Compound, Symmetry, Case, Method, Ionization potential [eV]
KPb4YSe6, I4_1/amd, (1 0 0) slab, ML-r2SCAN+rVV10, 4.6
zinc germanate (Zn2GeO4), P2_1/c, (2 1 -2) slab, ML-r²SCAN, 7.2
BiRhSe2O, R3c, (11-26) surface, ML-r²SCAN, 4.9
Al5As3S3, Pmm2, (1 1 1) slab, ML-r²SCAN, 6.0
Mg2TeSe, Cm, (1 1 1) slab, ML-r²SCAN, 6.0
Cs2ZrTiO5, P6_3mc, (20-21) slab, ML-r²SCAN, 4.2
Rb3Ag(BiF4)4, P2_1/m, (0 0 1) slab, ML-r²SCAN, 5.9
Mg3HfO5, Pc, (1 0 1) slab, ML-r2SCAN+rVV10, 5.8
KAl6O2N5, P-4m2, (0 0 1) slab, ML-r2SCAN+rVV10, 1.2
silver gallium oxide (AgGaO2), Pmc2_1, (0 1 0) slab, ML-r²SCAN, 5.5
NaHfReN4, R-3m, (0001) surface, ML-r2SCAN+rVV10, 4.5
InAl2N3, Cc, (1 1 1) slab, ML-r²SCAN, 5.3
Na6(AlO4)(AlO3), P2_1, (1 0 -2) slab, ML-r²SCAN, 3.6
C8H11N3O4, P2_1, (1 0 0) slab, ML-r²SCAN, 5.6
Na2Li2Sr2BaSi2N6, Cm, (0 1 0) slab, ML-r²SCAN, 2.0
CeYH2Cl4, P-6m2, (10-11) slab, ML-r2SCAN+rVV10, 4.6
Ca4Sb2O, I4/mmm, (1 0 3) slab, ML-r2SCAN+rVV10, 2.6
Sr2SnS4, C2/m, (1 3 1) slab, ML-r2SCAN+rVV10, 5.1
Sn4Se3S, P-1, (001) surface, ML-r2SCAN+rVV10, 4.7
Na2PbUO6, R3, (10-14) slab, ML-r²SCAN, 6.0
Ag2HfI6, P2_1/c, (1 0 -2) slab, ML-r2SCAN+rVV10, 6.1
Be2AsCl, Pmmn, (0 0 1) slab, ML-r2SCAN+rVV10, 5.6
NaCrSnO4, Pnma, (0 1 3) slab, ML-r2SCAN+U, 4.9
S6H5O4N3, Cmmm, (010) surface, ML-r2SCAN+rVV10, 5.8
NiNbS3F, P2_1/c, (1 0 1) slab, ML-r²SCAN, 6.2
SeO, P3121, (01-12) surface, ML-r2SCAN+rVV10, 6.0
K2Cd(N3)4, Fdd2, (1 0 0) slab, ML-r²SCAN, 5.6
PtSe, P4_2/mmc, (1 0 1) slab, ML-r2SCAN+rVV10, 5.5
ZrOPo, P4/nmm, (1 0 0) slab, ML-r²SCAN, 4.3
MgBeSb4, F222, (013) surface, ML-r2SCAN+rVV10, 4.7
CaSr4O5, C2/m, (20-1) surface, ML-r²SCAN, 3.9
LiCuTiS3, Pnma, (1 0 0) slab, ML-r²SCAN, 4.0